1. Rb4W2O7 (space group C2): ML-r²SCAN+U n-type DOS effective mass 2.37 m_e